Compound & Symmetry & Functional & Bulk modulus [GPa] \\
\hline
Sn2YZn9 & #166 & ML-DFT (r2SCAN) & 80 \\